Task: estimate the ML-DFT (r2SCAN) result for Sr₄N₂Se [Cmcm].
Answer: effective mass (holes) 1.63 m_e

Q: What does ML-DFT (r2SCAN) give for ZnAlAsTe [R3m]?
A: The ε_elec from r2SCAN is 8.2.

Q: What does ML-DFT (PBEsol) give for V₆C₇(022̄1) [R3̄]?
A: The workfunction is 4.52 eV.

Task: estimate the ML-DFT (r2SCAN) result for K₂GaAlO₄ [Pbca].
Answer: m_e* 0.43 m_e

Q: What does ML-DFT (PBEsol) give for Ni₃Cs₂Se₂ [R3̄m]?
A: The bulk elastic modulus is 32.0 GPa.

Q: What does ML-r2SCAN+rVV10 give for the (001) surface of SrY2Se4 [I-42d]?
A: The surface energy σ is 0.83 J/m2.

Q: What does ML-DFT (r2SCAN) give for MgPdRh₂O₆ [Cmmm]?
A: The predicted electronic band gap is 0.00 eV.

Task: estimate the ML-DFT (r2SCAN) result for AgLuS₂ [R3̄m].
Answer: static dielectric constant 14.5